Surrogate-model predictions

Cs2S(001) on top of KCl(100) was studied in ML-r²SCAN+rVV10, where its ideal work of separation equals 0.2 J m-2.

PbF2(111) on top of RbErS2(0001) was studied in ML-r²SCAN+rVV10, where its ideal work of separation equals 0.3 J m-2.